1. YOF (0001) on top of InP (100), fit 2: ML-r2SCAN+rVV10 with HSE06 band edges ΔE_v (YOF relative to InP) -3.0 eV
2. Bi4Si3O12 (110) on top of CuGaSe2 (101): ML-r2SCAN+rVV10 with HSE06 band edges ΔE_v (Bi4Si3O12 relative to CuGaSe2) -2.3 eV
3. NdPO4 (001) on top of hexagonal MoTe2 (0001): ML-r2SCAN+rVV10 with HSE06 band edges (remark: 4f levels left out) ΔE_v (NdPO4 relative to MoTe2) -3.3 eV
4. Fm-3m Rb2PtCl6(111) on Fm-3m CdF2(111): ML-r2SCAN+rVV10 with HSE06 band edges ΔE_v (Rb2PtCl6 relative to CdF2) 1.7 eV
5. Cu2ZnSnS4 (100) on top of InSe (0001) [P-6m2]: ML-r2SCAN+rVV10 with HSE06 band edges ΔE_v (Cu2ZnSnS4 relative to InSe) -0.7 eV
6. Fm-3m SrS(100) on C2/c Nb2O5(100): ML-r2SCAN+rVV10 with HSE06 band edges ΔE_v (SrS relative to Nb2O5) 2.6 eV
7. I4/mmm La2O2Te(103) on F-43m GaAs(110): ML-r2SCAN+rVV10 with HSE06 band edges ΔE_v (La2O2Te relative to GaAs) -0.2 eV
8. KNiF3 (110) on top of Mg2Si (110): ML-r2SCAN+rVV10 with HSE06 band edges ΔE_v (KNiF3 relative to Mg2Si) -4.3 eV
9. F-43m ZnTe(100) on F-43m BAs(110): ML-r2SCAN+rVV10 with HSE06 band edges ΔE_v (ZnTe relative to BAs) -0.3 eV
10. Ag2BaS2 (10-11) on top of AgCuS (100): ML-r2SCAN+rVV10 with HSE06 band edges ΔE_v (Ag2BaS2 relative to AgCuS) -0.6 eV
11. NaBr (100) on top of BiS2 (10-1): ML-r2SCAN+rVV10 with HSE06 band edges ΔE_v (NaBr relative to BiS2) -1.4 eV
12. CuAlSe2 (110) on top of Na2O (110), fit 2: ML-r2SCAN+rVV10 with HSE06 band edges ΔE_v (CuAlSe2 relative to Na2O) 1.9 eV
13. Fm-3m BaF2(111) on P4/ncc Sr3SiO5(110): ML-r2SCAN+rVV10 with HSE06 band edges ΔE_v (BaF2 relative to Sr3SiO5) -4.3 eV
14. Gd3BiO3 (100) on top of SrTiO3 (110): ML-r2SCAN+rVV10 with HSE06 band edges (remark: 4f levels left out) ΔE_v (Gd3BiO3 relative to SrTiO3) 3.8 eV
15. R-3m Cs2O(0001) on R-3c IrF3(10-14), fit 2: ML-r2SCAN+rVV10 with HSE06 band edges ΔE_v (Cs2O relative to IrF3) 1.0 eV
16. P-3m1 HfS2(0001) on R-3m CsICl2(01-12): ML-r2SCAN+rVV10 with HSE06 band edges ΔE_v (HfS2 relative to CsICl2) 0.0 eV
17. SrAs (10-10) on top of BeTe (110): ML-r2SCAN+rVV10 with HSE06 band edges ΔE_v (SrAs relative to BeTe) 0.5 eV
18. InGaP2 (100) [zincblende (110)] on top of SiO2 (110) [P42/mnm]: ML-r2SCAN+rVV10 with HSE06 band edges ΔE_v (InGaP2 relative to SiO2) 3.6 eV
19. NaBr (110) on top of BaSiF6 (11-20): ML-r2SCAN+rVV10 with HSE06 band edges ΔE_v (NaBr relative to BaSiF6) 3.5 eV
20. CaO (100) on top of BeO (10-10): ML-r2SCAN+rVV10 with HSE06 band edges ΔE_v (CaO relative to BeO) 1.5 eV
21. Pb2OClF (001) on top of chalcopyrite CuBTe2 (101): ML-r2SCAN+rVV10 with HSE06 band edges ΔE_v (Pb2OClF relative to CuBTe2) -2.6 eV
22. NaBr (100) on top of NdBO3 (011): ML-r2SCAN+rVV10 with HSE06 band edges (remark: 4f levels left out) ΔE_v (NaBr relative to NdBO3) 0.3 eV
23. Si (110) on top of rhombohedral Al2O3 (01-12): ML-r2SCAN+rVV10 with HSE06 band edges ΔE_v (Si relative to Al2O3) 4.7 eV
24. ZrSiO4 (110) on top of CaSe (100): ML-r2SCAN+rVV10 with HSE06 band edges ΔE_v (ZrSiO4 relative to CaSe) -3.9 eV